Formula, Space group, Case, Method, Result
Ga7AlN8, F-43m, -, ML-r²SCAN, largest clamped film e31f 0.35 C/m²
Ti3SnP, Pm-3m, -, ML-r²SCAN, density 5.6 g/cm³
BaSrPd4Ga2, P-6m2, -, ML-r²SCAN, absorption of a small sphere in water (700 to 1350 nm) 6.1 μm²/μm³
MnO2(110) [P42/mnm] on MgTiO3(0001) [R-3], -, -, ML-r2SCAN+rVV10, interface dipole 1.1 eV
TaGe13Pd2Al4, P4/mmm, -, ML-r²SCAN, net magnetic moment 0.00 μB per atom
Sr2CuZn2N3, P63/mmc, -, ML-r²SCAN, hole density of states mass 2.1 m_e
Rb2Cl, R-3m, -, ML-vdW-DF3-opt2, states at Fermi level 0.31 per eV per atom
AlO2, Fd-3m, -, ML-r2SCAN+rVV10, density 2.9 g/cm³
Ca3GeCl2, C2/m, -, ML-r2SCAN+rVV10, net magnetic moment 0.00 μB per atom
ScTiSbO6, P4/m, -, ML-r2SCAN shifted to the HSE06 gap, onset of direct absorption at 1 per μm 4.5 eV
AgAlZrS4, P2/m, -, ML-r2SCAN shifted to the HSE06 gap, refractive index at 589 nm 3.2
HgMn3(VO4)3, Imma, -, ML-r2SCAN+U, vibrational free energy (1000 K) -225 meV/atom
K9Na3Y3U6Se19, I4/mmm, -, ML-r2SCAN+rVV10, formation energy with spin-orbit coupling -1.7 eV/atom
Ba2Mg3Si7, P-62m, -, ML-r²SCAN, Debye temperature 397 K
Sc2TaRh3, P-3m1, -, ML-r²SCAN, interband ε2 (0.5 eV) 78
Ta6FeGe2, P-62m, -, ML-r²SCAN, spin polarisation at Fermi level 3 %
CsH8BrN2Cl2, I41/amd, -, ML-r2SCAN+rVV10 shifted to the HSE06 gap, refractive index at 589 nm (along c) 1.6
Sc4Al3Rh, Pmmm, -, ML-r²SCAN, elastic constant (C12) 81 GPa
HfLa2, I4/mmm, -, ML-r²SCAN, highest plasma frequency 4.4 eV
La2AuSn3, Cm, -, ML-r²SCAN, width of hyperbolic range 0.00 eV
MnGe2O6, I41/amd, -, ML-HSE06, lead of parallel spins over the best other order -6 meV per magnetic atom
Ag4CoTe5, I4/m, neutral Co vacancy, ML-r2SCAN+rVV10, change of the net moment by a vacancy 0.02 μB
NiRh4In5, P4/mmm, -, ML-r²SCAN, states at Fermi level 0.41 per eV per atom
CsLiN2H4Te2O6, P-1, -, ML-r²SCAN, Young's modulus 21 GPa
Sc2Ti3Fe7CuO20, P-1, -, ML-r2SCAN+U, widest phonon gap 5 cm-1
O3H6AuI2NS2, C2/c, -, ML-HSE06, predicted band gap with spin-orbit coupling 1.9 eV
CuGeCl6, P-1, -, ML-r2SCAN and HSE06, ionic permittivity 2.3
Fr2K2HgSb2, R3m, -, ML-r2SCAN+rVV10, electron density of states mass 0.23 m_e
Er2Ni3B6, Cmmm, -, ML-r²SCAN, interband ε2 (3 eV) 10
LaSc2Au4Zn, I-4m2, -, ML-r²SCAN, permittivity at 633 nm (ε2) 14
MgSb, Cmcm, -, ML-r²SCAN, unscreened plasma energy of free electrons 5.0 eV
EuFeSOF10, P-1, -, ML-r²SCAN, isochoric specific heat at 298 K 0.61 J/(g K)